| Crystal | Space group | Case | Theory | Surface energy σ [J m-2] |
|---|---|---|---|---|
| Pt3Pd6TiZrGd9 | P4/mmm, #123 | (001) face | ML-r2SCAN meta-GGA | 1.10 |
| Rh3Co | Pm-3m, #221 | (221) face | ML-r2SCAN meta-GGA | 2.33 |
| Sc2Ba2SbSeS | Pmm2, #25 | (010) face | ML-r2SCAN+rVV10 | 0.55 |
| SiAs4Se8 | P1, #1 | (100) face | ML-r2SCAN+rVV10 | 0.20 |
| Rh5MnSe8 | F-43m, #216 | (311) face | ML-r2SCAN+rVV10 | 0.98 |
| SiP53 | F-43m | (210) surface | ML-r2SCAN meta-GGA | 0.57 |
| Ga2RhHf6 | P-62m, #189 | (10-10) face | ML-r2SCAN meta-GGA | 1.94 |
| C11H11CdNO5 | P-1, #2 | (010) face | ML-r2SCAN meta-GGA | 0.16 |
| Zn6Fe21Mn2 | Fm-3m, #225 | (111) face | ML-r2SCAN meta-GGA | 2.02 |
| V2C (divanadium carbide) | P63mc, #186 | (10-13) face | ML-r2SCAN meta-GGA | 3.07 |
| Zr4Mn7WO7 | Cmmm | (100) surface | ML-r2SCAN meta-GGA | 1.38 |
| Zr8Nb8Bi2N17 | P1 | (111) surface | ML-DFT (PBEsol) | 1.51 |
| Hg2GeO4 | Fddd, #70 | (001) face | ML-r2SCAN meta-GGA | 0.45 |
| Mg3SeO2 | Cc, #9 | (010) face | ML-r2SCAN meta-GGA | 0.95 |
| V3Si4O10F2 | C2/m | (001) surface | ML-r2SCAN+rVV10 | 0.14 |
| Ho3SnTe2 | C2/m | (001) surface | ML-r2SCAN meta-GGA | 0.90 |